Machine-learning estimates, not calculations

- cubic Pt(110)/cubic Pd(100) stack: surrogate r2SCAN+rVV10 ideal work of separation 3.57 J m⁻²
- cubic ZrW2(110)/tetragonal NbPd3(001) stack: surrogate r2SCAN+rVV10 ideal work of separation 4.96 J m⁻²
- hexagonal MoN(11-20)/cubic K2SiF6(111) stack: surrogate r2SCAN+rVV10 (remark: this method failed a lab check: work of separation) ideal work of separation 0.64 J m⁻²
- film of Rh(001) on C-terminated antiperovskite-type Ti3AlC(001): surrogate r2SCAN+rVV10 (remark: this method has passed no lab check, and failed one on pairs that react) ideal work of separation 4.86 J m⁻²
- hexagonal Hf5Si3(0001)/cubic HfRu(111) stack: surrogate r2SCAN+rVV10 ideal work of separation 5.52 J m⁻²
- orthorhombic CoGe2(201)/cubic LaRh2(100) stack: surrogate r2SCAN+rVV10 ideal work of separation 3.14 J m⁻²
- film of Rh(111) on SiO2(110) (rutile type): surrogate r2SCAN+rVV10 (remark: this method failed a lab check: a work of adhesion's change between two substrates) ideal work of separation 0.95 J m⁻²
- Pm-3m HoMg(100) on P63/mmc Ti3AlC2(0001): surrogate r2SCAN+rVV10 ideal work of separation 2.9 J m⁻²
- tetragonal Sn(110)/cubic NdMg2(111) stack: surrogate r2SCAN+rVV10 ideal work of separation 2.14 J m⁻²
- cubic ScSe(100)/cubic ZrRh3(110) stack: surrogate r2SCAN+rVV10 ideal work of separation 3.16 J m⁻²
- tetragonal Sn(101)/monoclinic As2Te3(201) stack: surrogate r2SCAN+rVV10 (remark: this method failed a lab check: work of separation) ideal work of separation 0.42 J m⁻²
- tetragonal TiAl3(101)/cubic SrMg(110) stack: surrogate r2SCAN+rVV10 ideal work of separation 1.93 J m⁻²
- orthorhombic Cu2HgSiSe4(010)/trigonal Se(10-10) stack: surrogate r2SCAN+rVV10 ideal work of separation 0.21 J m⁻²
- orthorhombic BaSi2O5(100)/cubic RbHgF3(100) stack: surrogate r2SCAN+rVV10 ideal work of separation 1.13 J m⁻²
- P4/mmm PdHg(101) on Im-3m W(100): surrogate r2SCAN+rVV10 ideal work of separation 3.53 J m⁻²
- cubic NbRh3(100)/SiC(100) (F-43m) stack: surrogate r2SCAN+rVV10 (remark: this method failed a lab check: work of separation) ideal work of separation 5.81 J m⁻²
- cubic Au(100)/rhombohedral PdCoO2(0001) stack: surrogate r2SCAN+rVV10 ideal work of separation 3.56 J m⁻²
- Im-3m Ir3Ge7(110) on P63/mmc BaNiO3(10-10): surrogate r2SCAN+rVV10 (remark: this method failed a lab check: work of separation) ideal work of separation 0.82 J m⁻²
- cubic Cu(100)/hexagonal MgTe(11-20) stack: surrogate r2SCAN+rVV10 (remark: this method failed a lab check: work of separation) ideal work of separation 1.09 J m⁻²
- monoclinic Cu6Sn5(100)/tetragonal MoO2(001) stack: surrogate r2SCAN+rVV10 ideal work of separation 1.26 J m⁻²
- cubic NbC(100)/cubic Ar(110) stack: surrogate r2SCAN+rVV10 (remark: this method failed a lab check: work of separation) ideal work of separation 0.23 J m⁻²
- monoclinic As2S3(010)/tetragonal NdOCl(001) stack: surrogate r2SCAN+rVV10 ideal work of separation 0.24 J m⁻²
- C2/m Ga4GeO8(001) on P-43m Cu3TaTe4(100): surrogate r2SCAN+rVV10 ideal work of separation 0.65 J m⁻²
- La(001) on CeO2(111) (fluorite structure): surrogate r2SCAN+rVV10 (remark: this method failed a lab check: a work of adhesion's change between two substrates) ideal work of separation 2.35 J m⁻²
- hexagonal Re(10-11)/hexagonal Be(10-10) stack: surrogate r2SCAN+rVV10 ideal work of separation 5.23 J m⁻²
- hexagonal WC(10-11)/rhombohedral KLaS2(0001) stack: surrogate r2SCAN+rVV10 (remark: this method failed a lab check: work of separation) ideal work of separation 0.3 J m⁻²
- trigonal Ni2In3(0001)/trigonal CaMg2N2(0001) stack: surrogate r2SCAN+rVV10 (remark: this method failed a lab check: work of separation) ideal work of separation 1 J m⁻²
- tetragonal Pt2Si(101)/tetragonal MnPd(001) stack: surrogate r2SCAN+rVV10 ideal work of separation 3.49 J m⁻²
- TaN(10-10) (P-62m)/cubic HfRu(110) stack: surrogate r2SCAN+rVV10 ideal work of separation 4.22 J m⁻²
- P6222 NbSi2(0001) on Pm-3m VTc(111): surrogate r2SCAN+rVV10 ideal work of separation 4.54 J m⁻²
- cubic ZrMo2(110)/tetragonal MgF2(100) stack: surrogate r2SCAN+rVV10 (remark: this method failed a lab check: work of separation) ideal work of separation 1.05 J m⁻²
- cubic Co2MnSi(110)/tetragonal NdOBr(001) stack: surrogate r2SCAN+rVV10 (remark: this method failed a lab check: work of separation) ideal work of separation 0.3 J m⁻²